These calculated values have been blurred a little, so none is exact

Calculations on $\mathrm{N_{i}}$–$\mathrm{O_{i}}$ in 4H-SiC (space group #186) with approximate HSE06 (remark: N_i–O_i can rearrange into a lower defect; the host may rearrange around N_i–O_i(+1)) yield an E(−/+) - E$_{VBM}$ of 1.38 eV.
Calculations on interstitial Fe diffusion in LaAlO$_3$ (space group #167) (rhombohedral, charge state 0) with approximate HSE06 (remark: At the highest saddle the closed shell isn't the lowest electronic state; If the spin changes on the way, to 2 unpaired electrons, the barrier in r2SCAN could be as low as 1.96 eV; If the spin changes on the way, to 2 unpaired electrons, the barrier in HSE06 could be as low as 1.80 eV) yield a migration barrier in all three dimensions of 2.54 eV.
Calculations on Si migration by the interstitial mechanism in SnO2 (space group P42/mnm) (rutile, charge +4) with approximate r2SCAN (remark: In r2SCAN a form with the displaced host atom further from the guest, or the host further rearranged, lies up to 0.2 eV below the lowest compact form) yield an energy barrier for migration along [0 0 1] of 0.35 eV.
With approximate HSE06, we obtain for $\mathrm{C_{O}}$–$\mathrm{Ta_{Hf}}$ in HfZrO$_4$ (space group #7) (compositionally ordered alloy) an E(3−/−) - E$_{VBM}$ of 5.24 eV.
Calculations on $\mathrm{Ga_{Al}}$–$\mathrm{Y_{Al}}$ in corundum (Al$_2$O$_3$) with approximate HSE06 yield a pair binding energy ($\mathrm{Ga_{Al}}$[0] + $\mathrm{Y_{Al}}$[+] ⇌ ($\mathrm{Ga_{Al}}$-$\mathrm{Y_{Al}}$)[+], positive = bound) of -0.1 eV.
Calculations on Li on Ga's site next to Zr on Ga's site in beta-Ga2O3 (space group C2/m) with approximate HSE06 yield a pair binding energy ($\mathrm{Li_{Ga}}$[+] + $\mathrm{Zr_{Ga}}$[+] ⇌ ($\mathrm{Li_{Ga}}$-$\mathrm{Zr_{Ga}}$)[2+], positive = bound) of -0.06 eV.
Calculations on $\mathrm{Si_{Hf}}$–$\mathrm{N_{i}}$ in monoclinic HfO$_2$ with approximate HSE06 (remark: N_i can rearrange into a lower defect) yield a pair binding energy ($\mathrm{Si_{Hf}}$[0] + $\mathrm{N_{i}}$[+] ⇌ ($\mathrm{Si_{Hf}}$-$\mathrm{N_{i}}$)[+], positive = bound) of 2.12 eV.
With approximate HSE06, we obtain for $\mathrm{Si_{Y}}$–$\mathrm{V_{O}}$ in cubic Y$_2$O$_3$ an E(+/2+) - E$_{VBM}$ of 3.94 eV.
With approximate HSE06, we obtain for $\mathrm{C_{O}}$–$\mathrm{Ti_{Zr}}$ in monoclinic ZrO$_2$ an E(2−/2+) - E$_{VBM}$ of 3.21 eV.
With approximate HSE06, we obtain for $\mathrm{Bi_{Ge}}$–$\mathrm{N_{Ge}}$ in Ge a pair binding energy (neutral pair from neutral constituents, positive = bound) of 1.59 eV.
With approximate HSE06, we obtain for interstitial S diffusion in Y$_3$Al$_5$O$_{12}$ (space group #230) (garnet, charge state -2) (remark: r2SCAN's barrier changed by +0.52 eV from the smaller supercell to the larger, so it may not be converged in the cell's size; In r2SCAN a form with the displaced host atom further from the guest, or the host further rearranged, lies up to 0.4 eV below the lowest compact form) an energy barrier for migration along [1 -1 -1] of 2.49 eV.
Calculations on $\mathrm{C_{O}}$–$\mathrm{Zn_{In}}$ in bixbyite In$_2$O$_3$ (space group #206) with approximate HSE06 (remark: C_O–Zn_In(+5) may not be converged; C_O(+6) may not be converged) yield a pair binding energy ($\mathrm{C_{O}}$[6+] + $\mathrm{Zn_{In}}$[−] ⇌ ($\mathrm{C_{O}}$-$\mathrm{Zn_{In}}$)[5+], positive = bound) of 3.41 eV.
With approximate HSE06, we obtain for As on In's site in zinc-blende InP (space group F-43m) an E(+/2+) - E$_{VBM}$ of 0.34 eV.
With approximate r2SCAN, we obtain for interstitial Ge diffusion in Cu$_2$O (space group #224) (cuprite, charge state +2) a migration barrier in all three dimensions of 0.29 eV.
With approximate HSE06, we obtain for $\mathrm{Zn_{Ga}}$–$\mathrm{V_{P}}$ in GaP an E(0/2+) - E$_{VBM}$ of 0.38 eV.
With approximate HSE06, we obtain for $\mathrm{Na_{Sn}}$–$\mathrm{Y_{Sn}}$ in romarchite (SnO) a pair binding energy (neutral pair from neutral constituents, positive = bound) of 1.15 eV.